Estimates for ideal, clean interfaces

## cubic hafnium nitride (100) on an orthorhombic YGe3 (010) substrate
estimated r²SCAN+rVV10 results
work of separation: 2.58 J/m2

## Pbcn FeAl3Si2(001) on P-4m2 CdZnTe2(001) [zincblende (100)]
estimated r²SCAN+rVV10 results
remark: this method failed a lab check: work of separation
work of separation: 1.41 J/m2

## fcc silver (100) on a cubic iron rhodium (100) substrate
estimated r²SCAN+rVV10 results
work of separation: 3.47 J/m2

## Fd-3m PrPt2(111) on R-3m Bi2Se3(0001)
estimated r²SCAN+rVV10 results
remark: this method failed a lab check: work of separation
work of separation: 1.81 J/m2

## CrB-type niobium monoboride (010)–CuZn (110) interface
estimated r²SCAN+rVV10 results
remark: this method has passed no lab check, and failed one on pairs that react
work of separation: 3.43 J/m2

## Pnma PtSi(101) on Pbcn V2C(010)
estimated r²SCAN+rVV10 results
work of separation: 3.81 J/m2

## Fd-3m SrPd2(111) on R-3c CaCO3(10-14)
estimated r²SCAN+rVV10 results
remark: this method failed a lab check: work of separation
work of separation: 0.75 J/m2

## AgMg(110) on ZrC(110) (rock salt structure)
estimated r²SCAN+rVV10 results
remark: this method has passed no lab check, and failed one on pairs that react
work of separation: 2.49 J/m2

## Fm-3m ScB12(111) on P63/mmc Tc(0001)
estimated r²SCAN+rVV10 results
work of separation: 6.09 J/m2

## CsCl-type HoHg (100) on a triclinic HZO (001) [baddeleyite (001)] substrate
estimated r²SCAN+rVV10 results
remark: this method failed a lab check: work of separation
work of separation: 2.92 J/m2

## cubic hafnium dodecaboride (110) on a trigonal dititanium oxide (0001) substrate
estimated r²SCAN+rVV10 results
work of separation: 6.09 J/m2

## orthorhombic barium zinc fluoride (110) on a rock-salt nickel oxide (100) substrate
estimated r²SCAN+rVV10 results
work of separation: 1.02 J/m2

## hexagonal LaZn5 (0001) on a gallium selenide (0001) (P63/mmc) substrate
estimated r²SCAN+rVV10 results
remark: this method failed a lab check: work of separation
work of separation: 0.52 J/m2

## Ta(110) on RuO2(101) (rutile structure)
estimated r²SCAN+rVV10 results
remark: this method has passed no lab check, and failed one on pairs that react
work of separation: 5.16 J/m2

## tetragonal KAgO (110) on an orthorhombic tantalum(V) nitride (001) substrate
estimated r²SCAN+rVV10 results
work of separation: 1.79 J/m2

## cubic vanadium nitride (100) on a δ-Ni2Si (001) substrate
estimated r²SCAN+rVV10 results
work of separation: 2.24 J/m2

## cubic ZrIr3 (110) on a tetragonal AgIn5Se8 (001) substrate
estimated r²SCAN+rVV10 results
remark: this method failed a lab check: work of separation
work of separation: 2.53 J/m2

## rock-salt lanthanum bismuthide (100) on a tetragonal pentaniobium trisilicide (110) substrate
estimated r²SCAN+rVV10 results
work of separation: 1.96 J/m2

## orthorhombic scandium monogermanide (111) on a rhombohedral zinc hexafluorostannate (01-12) substrate
estimated r²SCAN+rVV10 results
remark: this method failed a lab check: work of separation
work of separation: 1.14 J/m2

## tetragonal manganese aluminum (201) on a monoclinic Y2MoO6 (010) substrate
estimated r²SCAN+rVV10 results
remark: this method failed a lab check: work of separation
work of separation: 1.77 J/m2

## rhombohedral antimony (0001) on a cubic cobalt monosilicide (100) substrate
estimated r²SCAN+rVV10 results
work of separation: 1.19 J/m2

## cubic TiRu (110) on a hexagonal boron nitride (0001) substrate
estimated r²SCAN+rVV10 results
remark: this method failed a lab check: work of separation
work of separation: 1.12 J/m2

## hexagonal Hf5Ge3 (0001) on a cubic Ba3SnO (111) substrate
estimated r²SCAN+rVV10 results
work of separation: 2.3 J/m2

## Im-3m Mo(110) on P4/mcc NbTe4(110)
estimated r²SCAN+rVV10 results
work of separation: 2.31 J/m2